# Values estimated by a neural network for known or invented materials

According to ML-r²SCAN and HSE06, triclinic Li2Sr2Si4O11 [P-1] has an integrated IR intensity (strongest peak) of 1430 km/mol.